Values estimated by a neural network for known or invented materials.

Within ML-DFT (r2SCAN), Co2NiAs3P6 (space group P2_1) (remark: probably metallic, and in good metals electrons carry most of the heat) is found to have a minimum phonon thermal conductivity of 1.40 W m⁻¹ K⁻¹.

Zr2TaCu3Al2 intermetallic (space group P3m1) was studied in ML-DFT (r2SCAN) (remark: probably metallic, and in good metals electrons carry most of the heat), where its minimum phonon thermal conductivity equals 1.01 W m⁻¹ K⁻¹.